According to ML-r²SCAN, KAsP₂O₇ (P2₁/c) has a bulk modulus of 23.9 GPa.
According to ML-r²SCAN, Nb₄Zn₂C (I4₁/amd) has a plasma frequency of 2.24 eV.
At the ML-HSE06 level, TaNiSn (F4̄3m) shows a predicted band gap of 0.00 eV.
At the ML-r²SCAN level, YPtSi₂ (P1̄) (remark: without LO-TO splitting) shows a highest zone-center phonon frequency of 446 cm⁻¹.
At the ML-r²SCAN level, a film of Mg on Ga₂AsP(110) shows an interface energy of -0.14 J/m².
According to ML-r²SCAN with HSE06's shift, a-Hf₀.₅₆Zr₀.₄₄O₁.₈₃N₀.₁₂ (remark: a learned potential made the glass; this method failed a lab check) has a predicted Tauc gap of 4.35 eV.
According to ML-r²SCAN+U, CrVO2Cl2 (Pmm2) has a hole mass of 5.6 m_e.
According to ML-r²SCAN with HSE06's shift, amorphous Zr57La27Cu16 oxide (remark: a learned potential made the glass; this method failed a lab check) has a predicted Tauc gap of 4.45 eV.
According to ML-r²SCAN with HSE06's shift, a-HfO₂–Al₂O₃–Nb₂O₅–PbO (62.7 mol% HfO₂, 19.6 mol% Al₂O₃, 11.1 mol% Nb₂O₅, 6.5 mol% PbO) (remark: a learned potential made the glass; this method failed a lab check) has a predicted Tauc gap of 4.33 eV.
At the ML-r²SCAN with HSE06 band edges level, a film of ReB₂ on ZnO(0001̄) (remark: this method failed a lab check) shows an electron barrier of 0.08 eV.
At the ML-r²SCAN level, Al₃SiCN₃ (P3m1) shows a formation energy of -1.23 eV per atom.
According to ML-r²SCAN, the La–In antisite pair in La₂MnInS₅ (Cmc2₁) (charge: 0) has an energy to exchange two nearby atoms of 0.67 eV.
At the ML-r²SCAN level, YbBe₅Si₂Pt₄ (Cmcm) shows a resistivity at 300 K of 25.0 μΩ cm.
At the ML-r²SCAN+rVV10 with HSE06 band edges level, a film of hexagonal V₂AlC(0001) on hexagonal BN(0001), coincidence cell 2 (remark: this method failed a lab check) shows an electron barrier of 2.07 eV.
At the ML-r²SCAN level, La₂SbO₅ (Pc) shows an electronic permittivity by r2SCAN of 4.52.
At the ML-r²SCAN level, the (010) face of Hf₆ScTi₂Rh₃Au₉ (Cmm2) shows a surface energy of 1.47 J/m².